Rough figures, taken from calculations and perturbed at random.

Evaluating the upper bound for the barrier height of long-range 3-D migration for Cl migration by the interstitial mechanism in InGaAs2 (P-4m2, ordered zinc-blende, charge -1) (remark: The lowest form's or the saddle's largest moves, in the smaller cell and then in HSE06, add up to over 0.8 Å, so HSE06's value is less sure) with approximate r2SCAN gives about 0.91 eV.
Checked the approximate HSE06 band offset shift (GaAs − Ge) for Si substituting for Ge at the interface between GaAs and the Ge(110) substrate (at a coverage of 1.46 × 10¹⁴ atoms cm⁻²) and got about -0.03 eV.
The value we adopt for the approximate r2SCAN+rVV10 work of separation without relaxation of monolayer HfSe2 on Sb(0001) is about 0.5 J m⁻².
What does approximate r2SCAN give for the upper bound for the barrier height of long-range 3-D migration of migration of the Mn interstitial in wurtzite aluminum nitride (doubly positive, unpaired electrons: 5)? about 1.93 eV.
